Estimates, from a fitted model

# ML-estimated band gap [electron volts]
In1 Mo3 Rb1 S8 = 1.3
Br1 Cd1 I1 = 3.8
Eu2 O1 S6 Te2 Zn1 = 1.6
ZnTi2(PO5)2 = 3.4
Co1 Hg1 O6 Se2 = 3.3
PrIn0.9Fe0.1O3 = 3.0
Fe0.75Mn4.25Si3O12 (Ia-3d) = 2.6
Rb3ScAgAs3Se8 = 1.5
BaSc0.1Ti0.9O3 = 3.3
I3 K1 O13 Se2 = 3.7
B7WH7NO4 = 3.5
GeSe2O4.2S1.8 = 3.4
GaP0.12As0.88 = 1.5
Na2Si0.06P0.94S3 = 3.6
K1.97Cs0.03TeI6 = 1.4
Cs1 Ho1 Te2 (R-3m) = 2.4